{"compound": "SiS2", "space_group": "No. 14", "system": "Vac_S", "method": "ML-r2SCAN with HSE06 band edges", "remark": "further charges may be stable", "E(0/-) - E_VBM [eV]": 3.56}
{"compound": "GaCuSr2O3S", "space_group": "No. 129", "system": "Li_Sr", "method": "ML-r2SCAN with HSE06 band edges", "remark": "further charges may be stable", "E(0/-) - E_VBM [eV]": 0.10}
{"compound": "PtFeTi2Sb2", "space_group": "No. 122", "system": "Sn_Sb", "method": "ML-r2SCAN with HSE06 band edges", "remark": "further charges may be stable", "E(0/-) - E_VBM [eV]": 0.09}
{"compound": "SiAs4Se8", "space_group": "F-43m", "system": "Sb on Se's site", "method": "ML-HSE06 hybrid DFT", "remark": "further charges may be stable", "E(0/-) - E_VBM [eV]": 0.48}